Estimated by a model fitted to DFT

ML-estimated HSE06 predicts that Ba on Ge's site next to interstitial F in alpha-quartz GeO2 in P3121 (remark: shallow levels aren't counted) has a (0/1+) defect level above the top of the valence band of 1.6 eV.